RhGeTe (Pbca), F dopant on a Te site, in the growth environment that most promotes this defect
functional: ML-r2SCAN with HSE06 band edges
remark: further charges may be stable
E_form (EF at midgap): 1.9 eV